Surrogate-model predictions

According to ML-estimated r2SCAN+rVV10, Zr₅Ge₃ (101̄0) on top of trigonal Si₃N₄ (101̄0) (remark: this method failed a lab check: work of separation) has a work of separation of 3.81 J/m².

At the ML-estimated r2SCAN+rVV10 level, a film of Cu₃Au (111) on tetragonal zirconia-structured HfO₂ (101) (remark: this method failed a lab check: a work of adhesion's change between two substrates) shows a work of separation of 0.83 J/m².

According to ML-estimated r2SCAN+rVV10, YbHg (111) on top of CoGa₃ (111) has a work of separation of 2.21 J/m².

At the ML-estimated r2SCAN+rVV10 level, a film of Fe (110) on LaScO₃ (010) (remark: this method failed a lab check: a work of adhesion's change between two substrates) shows a work of separation of 1.68 J/m².